Surrogate-model predictions

Crystal & System & Theory & Association energy (> 0 is attractive) for (Al$_{\mathrm{Sn}}$-Ti$_{\mathrm{Sn}}$)$^{1-}$ formed from Al$_{\mathrm{Sn}}^{1-}$ + Ti$_{\mathrm{Sn}}^{0}$ [eV] \\
\hline
tetragonal stannous oxide & complex formed by an aluminum substitutional on tin and a titanium substitutional on tin & surrogate HSE06 hybrid DFT & -0.02 \\